Estimates for ideal, clean interfaces

hexagonal Zr (10-10)/cubic Mo3Ga (100) was studied in surrogate r2SCAN+rVV10, where its W_sep equals 4.9 J/m².
P4/mbm RbAlF4(001) on Pca21 ZrO2(100) was studied in surrogate r2SCAN+rVV10, where its W_sep equals 0.2 J/m².
hexagonal Sc5Ge3 (10-10)/rhombohedral NaHoS2 (10-14) was studied in surrogate r2SCAN+rVV10 (remark: this method failed a lab check: work of separation), where its W_sep equals 1.5 J/m².
AlB2-type ThNi2 (10-10)/hexagonal ZnS (10-10) was studied in surrogate r2SCAN+rVV10 (remark: this method failed a lab check: work of separation), where its W_sep equals 2 J/m².
Within surrogate r2SCAN+rVV10, monoclinic MoO2 (010)/1T-PdTe2 (0001) is found to have a W_sep of 0.4 J/m².
P63/mcm Y5Ge3(0001) on Fm-3m Ni(111) was studied in surrogate r2SCAN+rVV10, where its W_sep equals 3.1 J/m².
Within surrogate r2SCAN+rVV10, orthorhombic Ag3PS4 (010)/tetragonal TeO2 (110) is found to have a W_sep of 0.4 J/m².
Within surrogate r2SCAN+rVV10, hexagonal LaZn5 (10-10)/rhombohedral Y2C (0001) is found to have a W_sep of 2.4 J/m².
rhombohedral Ba2NF (01-12)/trigonal Hf2N2S (0001) was studied in surrogate r2SCAN+rVV10, where its W_sep equals 0.5 J/m².
Within surrogate r2SCAN+rVV10, rhombohedral Bi (0001)/orthorhombic Ni3B (010) is found to have a W_sep of 2.1 J/m².
α-W (100)/tetragonal BaAu2O4 (101) was studied in surrogate r2SCAN+rVV10 (remark: this method failed a lab check: work of separation), where its W_sep equals 3 J/m².
P213 PdGa(110) on I4/mmm WSi2(001) was studied in surrogate r2SCAN+rVV10, where its W_sep equals 3 J/m².
hcp Tl (0001)/orthorhombic V3B4 (001) was studied in surrogate r2SCAN+rVV10, where its W_sep equals 2.3 J/m².
P4/nmm HfSiS(001) on R-3 ZnGeO3(0001) was studied in surrogate r2SCAN+rVV10 (remark: this method failed a lab check: work of separation), where its W_sep equals 0.5 J/m².
Within surrogate r2SCAN+rVV10, Tl(0001) on Ti-ended Ti5Si3(10−11) (Mn5Si3 structure) (remark: this method has passed no lab check, and failed one on pairs that react) is found to have a W_sep of 1.8 J/m².
Within surrogate r2SCAN+rVV10, cubic AuZn (110)/cubic TiN (100) is found to have a W_sep of 1.4 J/m².
Within surrogate r2SCAN+rVV10, cubic Pd3Sn (110)/orthorhombic SrHfO3 (001) (remark: this method failed a lab check: work of separation) is found to have a W_sep of 1.5 J/m².
Within surrogate r2SCAN+rVV10, P21/c Co2Al9(001) on Fm-3m PbSe(100) (remark: this method failed a lab check: work of separation) is found to have a W_sep of 1.2 J/m².
Within surrogate r2SCAN+rVV10, pyrite-type PdAs2 (100)/hexagonal Tm (10-11) is found to have a W_sep of 3.3 J/m².
P63/mmc AlTi4N3(0001) on F-43m GaAs(111)B was studied in surrogate r2SCAN+rVV10 (remark: this method failed a lab check: work of separation), where its W_sep equals 3.7 J/m².
Im-3m W(111) on P-3m1 CaMg2As2(10-11) was studied in surrogate r2SCAN+rVV10 (remark: this method failed a lab check: work of separation), where its W_sep equals 2.1 J/m².
Within surrogate r2SCAN+rVV10, trigonal Sc2C (10-10)/rhombohedral Sr3P2O8 (01-15) (remark: this method failed a lab check: work of separation) is found to have a W_sep of 1.3 J/m².
cubic ZrRh3 (111)/hexagonal GaS (0001) was studied in surrogate r2SCAN+rVV10 (remark: this method failed a lab check: work of separation), where its W_sep equals 1.4 J/m².
Chevrel-phase Mo3Te4 (01-12)/rhombohedral PdCoO2 (0001) was studied in surrogate r2SCAN+rVV10, where its W_sep equals 1.9 J/m².